Learned estimates of DFT results (not first-principles results).

ZnSe/In0.125Al0.5625Ga0.3125As0.3125Sb0.6875 on GaAs(110) by ML-HSE06 + spin-orbit coupling (remark: this method failed a lab check) => valence-band offset (ZnSe minus In0.125Al0.5625Ga0.3125As0.3125Sb0.6875) -1.7 eV
a-Ge33Se33S34 by ML-r2SCAN meta-GGA (remark: a learned potential made the glass) => static relative permittivity 7.1